At the ML-HSE06 level, Cr_Nb in aluminium niobate (space group #2) (remark: further charges may be stable) shows a transition level above valence band (0/-1) of 2.46 eV.
According to ML-r²SCAN, BiHgO2Cl (space group #115) has a hole mass of 1.79 m_e.
At the ML model of a dielectric-dependent hybrid with spin–orbit coupling level, a NaNbO3/AgTaO3 heterostructure on a (001) LaGaO3 substrate (remark: this method failed a lab check) shows a hole barrier from the first layer into the second of -0.76 eV.
According to ML-r²SCAN+rVV10, an In(101) coating on Re-terminated ReB2(0001) (rhenium diboride type) (remark: this method failed a lab check) has a work of separation of 2.84 J/m².
At the ML-r²SCAN+rVV10 level, In2CrS4 (space group #74) shows a shear modulus of 24.3 GPa.
At the ML-r²SCAN+rVV10 level, amorphous Hf–Si–Zr–O–N (17.2 at.% Hf, 11.3 at.% Si, 8.1 at.% Zr, 43.7 at.% O and 19.7 at.% N) (remark: a learned potential made the glass) shows a density of 6.80 g/cm³.
At the ML-LDA level, Ti3O(10-10) (space group #155) shows a work function of 3.51 eV.
At the ML-HSE06 with spin–orbit coupling level, an AlGaSb (Al content 68.75%)/InGaAs (In content 25%) heterostructure on a (001) InP substrate (remark: this method failed a lab check) shows an electron barrier from the first layer into the second of -0.81 eV.
At the ML-r²SCAN+rVV10 level, bilayer SnAs2Se6 (remark: this method failed a lab check) shows a work of separation of 0.273 J/m².
At the ML-r²SCAN with HSE06 band edges level, Si_Sc in ScVO2(SeO3)2 (space group #14) (remark: further charges may be stable) shows a transition level above valence band (0/-1) of 3.37 eV.
At the ML-r²SCAN with HSE06 band edges level, the TaRu/diamond(110) contact (remark: this method failed a lab check) shows an electron barrier of 4.39 eV.
According to ML-r²SCAN+rVV10 with HSE06 band edges, P-3m1 SrMg2Bi2(0001) on Pnma Ca2GeO4(100) has a valence offset (film less substrate) of 4.70 eV.
According to an ML model of a learned potential, amorphous GeAsSe (atomic ratio Ge:As:Se = 36:13:51) has a density of 4.46 g/cm³.
At the ML-r²SCAN level, ScRh2Sb2(021) (space group #59) shows a surface energy of 1.01 J/m2.
At the ML-PBEsol level, Zr5Si3N(0001) (space group #193) shows a work function of 3.22 eV.
According to ML-HSE06, N on Si's site in BaSi4O9 (space group P-6c2) (remark: further charges may be stable) has a transition level above valence band (0/-1) of 2.77 eV.
According to ML-r²SCAN, a crystalline Ni3Ir gate electrode on Al2O3 (remark: a learned potential made the glass; this method failed a lab check) has an effective work function of 4.99 eV.
At the ML-r²SCAN+rVV10 level, Ag2CdSnSe2S2 (space group #5) shows a bulk modulus of 53 GPa.
At the ML-r²SCAN+rVV10 level, monolayer PdSe2 contacted by Ga(010) shows a unrelaxed work of separation of 2.38 J/m².
At the ML-r²SCAN+rVV10 level, Na4ScBi2(001) (space group #11) shows a surface energy of 0.33 J/m2.
According to ML-r²SCAN+rVV10 with HSE06 band edges, cubic Ta3Al2C(100) on top of hexagonal InGaO3(10-12) (remark: this method failed a lab check) has an electron barrier of -0.25 eV.
According to ML-r²SCAN+rVV10 with HSE06 band edges, cubic DyH2(111) on top of hexagonal MoTe2(0001) (remark: this method failed a lab check; 4f levels left out) has an electron barrier of 0.25 eV.
At the ML-r²SCAN level, Ir in Al at 500 K shows a free energy of segregation to grain boundaries of -0.63 eV.
According to ML-r²SCAN+rVV10 with HSE06 band edges, hexagonal Ba4Ta2O9(10-12) deposited on tetragonal BaHBr(001) has a valence offset (film less substrate) of -0.45 eV.